Estimates from a network trained on simulations for real and hypothetical materials (not calculations)

| Crystal | Space group | Theory | Energy separation to the next conduction band [eV] |
|---|---|---|---|
| monoclinic C16H12N2Sn2 | P21/m | ML-r2SCAN+rVV10 | 0.0 |